Estimates, from a fitted model

Columns: ML-estimated volume per atom [Å³]; ML-estimated thermal conductivity [W/(m K)]; ML-estimated formation enthalpy [eV/at.]
CeYS3, 23, 1.3, -2.40
GeOsTm, 17.9, 7.1, -0.67
Cu3B2H6GeNO4, 10.1, 1.8, -0.95
NaTi2AgH11, 8.2, 3.6, -0.10
C8H16Fe2N8O8Zn, 11.3, 2.0, -0.52
Ca2MnN3F2, 12.9, 3.1, -1.86
Ni2NbTe2, 19.5, 7.3, -0.42
Nb2Tl4O11, 13.0, 2.5, -1.65
NaLaV4O12, 13.9, 2.2, -2.64
EuAs2Hg2, 25, 1.7, -0.53
monoclinic GaNiSbSe5 (#15), 24, 1.4, -0.42
BaSb2PdO5, 16.9, 2.1, -1.76
K3Er3S16P4, 24, 1.2, -1.25
SrEu2NiO5, 13.2, 3.9, -2.88
SrBaF4, 18.0, 3.6, -4.20
Cr2GeO4F2, 10.9, 5.8, -2.45
Rb2Mg3Mn2F12, 13.7, 2.2, -3.42
NaSrGaF6, 14.2, 2.5, -3.42
cubic Cs2AgBi0.09Sb0.91Br6 (#225), 36, 0.38, -1.23
CaTi3O, 16.2, 9, -1.27
NiH7Tb2Cr3NO8, 9.6, 1.7, -1.76
In0.75Ga0.25Sb, 33, 6.2, -0.15
Cd2PI, 30, 1.5, -0.42
La1.83Al0.17ZnSe4, 26, 1.1, -1.81
monoclinic Yb3Ge2P4 (#14), 21, 2.8, -0.97
As2Pd3Ge5, 17.6, 11, -0.31
Ru3Ga2B3, 10.9, 26, -0.35
Rb3Ag2Sb5Te10, 34, 0.46, -0.37
AgInSiSe4, 25, 0.75, -0.53
Cs2BaNb2Se11, 31, 0.52, -0.99
Dy2SnS5, 20, 1.4, -1.65
LuSn3, 25, 28, -0.46